Machine-learning estimates, not calculations

Fm-3m ZrN(100) on Fm-3m CaF2(110) by ML-estimated r2SCAN+rVV10 (remark: this method failed a lab check: work of separation) → W<sub>sep</sub> 0.93 J m⁻²
Rh<sub>2</sub>S<sub>3</sub> (100)/Cu<sub>3</sub>TaTe<sub>4</sub> (100) interface by ML-estimated r2SCAN+rVV10 → W<sub>sep</sub> 0.92 J m⁻²
Pm-3m CuAu3(110) on P-3m1 La2O3(01-11) by ML-estimated r2SCAN+rVV10 (remark: this method failed a lab check: work of separation) → W<sub>sep</sub> 1.02 J m⁻²
TmTl (111)/OsP<sub>2</sub> (010) interface by ML-estimated r2SCAN+rVV10 (remark: this method failed a lab check: work of separation) → W<sub>sep</sub> 2.55 J m⁻²
Pd (111)/NaCl (110) interface by ML-estimated r2SCAN+rVV10 (remark: this method failed a lab check: work of separation) → W<sub>sep</sub> 0.73 J m⁻²
Au (110)/CuScS<sub>2</sub> (11-20) interface by ML-estimated r2SCAN+rVV10 (remark: this method failed a lab check: work of separation) → W<sub>sep</sub> 1.23 J m⁻²
t-HfO<sub>2</sub> (101)/hexagonal CdSe (10-10) interface by ML-estimated r2SCAN+rVV10 → W<sub>sep</sub> 0.51 J m⁻²
NiB (010)/ThTe (110) interface by ML-estimated r2SCAN+rVV10 → W<sub>sep</sub> 2.25 J m⁻²
Rh<sub>2</sub>P (110)/NiAs (10-11) interface by ML-estimated r2SCAN+rVV10 → W<sub>sep</sub> 2.53 J m⁻²
Au (001)/LaGaO<sub>3</sub> (010) by ML-estimated r2SCAN+rVV10 (remark: this method failed a lab check: a work of adhesion's change between two substrates) → W<sub>sep</sub> 1.5 J m⁻²
SrTa<sub>2</sub>O<sub>6</sub> (001)/ZrMo<sub>2</sub>O<sub>8</sub> (001) interface by ML-estimated r2SCAN+rVV10 → W<sub>sep</sub> 1.05 J m⁻²
Ag (110)/K<sub>3</sub>P (0001) interface by ML-estimated r2SCAN+rVV10 (remark: this method failed a lab check: work of separation) → W<sub>sep</sub> 0.66 J m⁻²
Sr<sub>3</sub>As<sub>4</sub> (010)/CuGaO<sub>2</sub> (01-12) interface by ML-estimated r2SCAN+rVV10 → W<sub>sep</sub> 0.79 J m⁻²
P6/mmm YGa2(0001) on Pm-3m PrHg(111) by ML-estimated r2SCAN+rVV10 → W<sub>sep</sub> 2.18 J m⁻²
PrH<sub>2</sub> (111)/SrGeTeO<sub>6</sub> (11-20) interface by ML-estimated r2SCAN+rVV10 (remark: this method failed a lab check: work of separation) → W<sub>sep</sub> 2.32 J m⁻²
R-3 ZnTiO3(0001) on R-3c IrF3(0001) by ML-estimated r2SCAN+rVV10 → W<sub>sep</sub> 2.33 J m⁻²